Learned estimates of DFT results for possibly hypothetical materials (not simulated directly).

ML-DFT-r2SCAN gives Ti14MgNi3O6 (R-3) a largest atom-resolved magnetic moment of 0.304 Bohr magnetons.
ML-r2SCAN+rVV10 gives ordered KFeTe1.5Se0.5 (Pccm) a valence-band separation Ev1 − Ev2 of 0.040 eV.
ML-DFT-HSE06 predicts that NaAlSeS (Cc) has an estimated band-gap energy (incl. SOC) of 4.11 eV.
ML-DFT-r2SCAN predicts that Ta3Cr (R-3m) has an interband part of Im ε(ω) at a photon energy of 1.5 eV of 29.8.
ML-r2SCAN+U predicts that TeMoO4 (Cmmm) has a largest sphere-integrated spin magnetic moment of 1.23 Bohr magnetons.
ML-DFT-r2SCAN gives Y3Bi2Si4 (C2/m) an imaginary permittivity ε″ at 633 nm of 20.6.
ML-DFT-r2SCAN predicts that La2Au3CuSb4 (P-4m2) has an electronic DOS at the Fermi energy of 0.262 per eV per atom.
ML-DFT-r2SCAN predicts that U4Co3 (C2/m) has a ħω_p (max) of 2.42 eV.
ML-DFT-r2SCAN predicts that YMg9Ni3 (C2/m) has an interband part of Im ε(ω) at a photon energy of 1 eV of 34.0.
ML-DFT-r2SCAN gives CuCoGeS4 (P-4) an electron density-of-states effective mass of 2.7 mₑ.
ML-DFT-r2SCAN gives LiCuZr2F11 (P-1) an estimated bandgap volume deformation potential αV of 0.92 eV.
ML-DFT-r2SCAN gives Y5ZnGa5Au4 (P4/mmm) a minimum reflectance of the dip of 51.3 %.